Machine-learning estimates, not calculations

We ran ML-estimated r2SCAN meta-GGA on interstitial Re (Re$_{\mathrm{i}}$) diffusion in zinc-blende gallium arsenide (q=0) and found that its migration barrier is 1.17 eV.